# Properties predicted by machine learning for materials that may not exist (not simulated directly)

Pd(111) on top of KBr(110) (rock salt structure); ML-r2SCAN+rVV10 (remark: this method failed a lab check); separation work: 0.66 J/m^2